Approximate values from a learned model for possibly hypothetical materials (not simulated directly)

Compound & Symmetry & Functional & 33 component of the elastic stiffness tensor in Voigt notation [GPa] \\
\hline
hexagonal C4Hf6Sn3 & P-6m2 & ML-r2SCAN & 263 \\
hexagonal AlGd3S7Sn & P6_3 & ML-r2SCAN & 83 \\
Mg2Sc4ZnSnPdRh3 & P-42m & ML-r2SCAN & 150 \\
tetragonal CrNiP2Sr & I-4m2 & ML-r2SCAN & 92 \\